At the ML-r2SCAN+rVV10 level, Bi(01$\bar{1}$2) (R$\bar{3}$m) deposited on Na$_2$S(110) (Fm$\bar{3}$m) (remark: this method failed a lab check) shows a W$_{sep}$ of 0.4 J/m².
According to ML-r2SCAN+rVV10, KSmS$_2$(10$\bar{1}$4) (R$\bar{3}$m) deposited on As$_2$Se$_3$(010) (P2$_1$/c) (remark: this method failed a lab check) has a W$_{sep}$ of 0.4 J/m².
According to ML-r2SCAN+rVV10, R-3m Sb2Te3(0001) on I41/amd ScVO4(100) (remark: this method failed a lab check) has a W$_{sep}$ of 0.3 J/m².
At the ML-r2SCAN+rVV10 level, PtSn$_2$(110) (Fm$\bar{3}$m) deposited on La$_2$TiO$_5$(001) (Pnma) (remark: this method failed a lab check) shows a W$_{sep}$ of 0.8 J/m².
According to ML-r2SCAN+rVV10, Pt(111) (Fm$\bar{3}$m) deposited on La$_2$SiO$_5$(100) (P2$_1$/c) (remark: this method failed a lab check) has a W$_{sep}$ of 1.2 J/m².
According to ML-r2SCAN+rVV10, Pm-3m TbHg(111) on Pnma YF3(010) (remark: this method failed a lab check) has a W$_{sep}$ of 0.8 J/m².
At the ML-r2SCAN+rVV10 level, Sr(0001) (P6$_3$/mmc) deposited on SiC$_2$N$_4$(111) (Pn$\bar{3}$m) (remark: this method failed a lab check) shows a W$_{sep}$ of 1.7 J/m².
According to ML-r2SCAN+rVV10, YGa$_2$(10$\bar{1}$1) (P6/mmm) deposited on ScS(100) (Fm$\bar{3}$m) (remark: this method failed a lab check) has a W$_{sep}$ of 1.2 J/m².
At the ML-r2SCAN+rVV10 level, P2/c Lu2WO6(101) on C2/c LuNbO4(010) (remark: this method failed a lab check) shows a W$_{sep}$ of 1.8 J/m².
At the ML-r2SCAN+rVV10 level, LaScO$_3$(100) (Pnma) deposited on HfS$_3$(001) (P2$_1$/m) (remark: this method failed a lab check) shows a W$_{sep}$ of 0.4 J/m².
At the ML-r2SCAN+rVV10 level, TaSi$_2$(0001) (P6$_4$22) deposited on W(110) (Pm$\bar{3}$n) (remark: this method failed a lab check) shows a W$_{sep}$ of 5.4 J/m².
At the ML-r2SCAN+rVV10 level, P-3m1 Ac2O3(0001) on P42/mnm IrO2(110) (remark: this method failed a lab check) shows a W$_{sep}$ of 1.9 J/m².
At the ML-r2SCAN+rVV10 level, Rb$_2$O(110) (Fm$\bar{3}$m) deposited on Bi$_2$MoO$_6$(100) (Pca2$_1$) (remark: this method failed a lab check) shows a W$_{sep}$ of 1.3 J/m².
At the ML-r2SCAN+rVV10 level, Cmc21 Ag2GeS3(100) on Cmce KO(111) (remark: this method failed a lab check) shows a W$_{sep}$ of 0.3 J/m².
At the ML-r2SCAN+rVV10 level, P-43m Cu3TaS4(100) on I4/mmm Ba3In2O6(001) (remark: this method failed a lab check) shows a W$_{sep}$ of 0.9 J/m².
At the ML-r2SCAN+rVV10 level, Fm-3m Cs2TeCl6(111) on C2/m Ga2O3(100) (remark: this method failed a lab check) shows a W$_{sep}$ of 0.3 J/m².